Surrogate-model predictions

With ML-r2SCAN+rVV10, we obtain for P213 FeSi(110) on P3121 Te(10-10) a work of separation of 1.64 J/m2.
Calculations on a film of TiTc(100) (Pm-3m) on Cu2ZnSnSe4(001) (I-4) with ML-r2SCAN+rVV10 (remark: this method failed a lab check: work of separation) yield a work of separation of 3.23 J/m2.
Calculations on a film of Ta2Si(101) (I4/mcm) on In4Se3(010) (Pnnm) with ML-r2SCAN+rVV10 (remark: this method failed a lab check: work of separation) yield a work of separation of 1.57 J/m2.
Calculations on P21/m MoTe2(001) on Fm-3m NaCl(110) with ML-r2SCAN+rVV10 (remark: this method failed a lab check: work of separation) yield a work of separation of 0.22 J/m2.
Calculations on a film of Cu(110) (Fm-3m) on Ag3AsSe3(11-20) (R3c) with ML-r2SCAN+rVV10 (remark: this method failed a lab check: work of separation) yield a work of separation of 1.84 J/m2.
With ML-r2SCAN+rVV10, we obtain for a film of CoGe2(110) (Cmce) on WN(10-10) (P-6m2) a work of separation of 1.77 J/m2.
With ML-r2SCAN+rVV10, we obtain for I4/mcm Ta5Si3(110) on Im-3m Ta(110) a work of separation of 4.59 J/m2.
With ML-r2SCAN+rVV10, we obtain for Fm-3m Pb(100) on P4132 Nb3Al2C(100) a work of separation of 2.06 J/m2.